Within ML-hybrid DFT (HSE06), YMoSe3 in R32 is found to have a predicted bandgap energy of 1.5 eV.
Within ML-hybrid DFT (HSE06), RaSr3Y6GaIO14 in P21/m is found to have a predicted bandgap energy of 4.4 eV.
NaH2AsO4·H2O in P21/m was studied in ML-hybrid DFT (HSE06), where its predicted bandgap energy equals 6.1 eV.
Within ML-hybrid DFT (HSE06), Ca2Pd2Sn in P63/mmc is found to have a predicted bandgap energy of 0.0 eV.
SiPoO4 in Cmc21 was studied in ML-HSEsol, where its predicted bandgap energy equals 4.6 eV.
C28H34N8O8S2 in P3m1 was studied in ML-hybrid DFT (HSE06), where its predicted bandgap energy equals 3.0 eV.
Within ML-hybrid DFT (HSE06), Na6Be4Ge3O13 in R3m is found to have a predicted bandgap energy of 5.1 eV.
Within ML-hybrid DFT (HSE06), RbLiHg2Cl6 in R-3 is found to have a predicted bandgap energy of 4.0 eV.